Values estimated by a neural network (not first-principles results):

Crystal & Symmetry & Case & Method & Result \\
\hline
Pt & - & dilute solid solution of zirconium & ML-r2SCAN & heat of solution from its element -4.4 eV \\
Zn₂SnO₄ & Pbam & - & ML-HSE06 & static dielectric constant 15 \\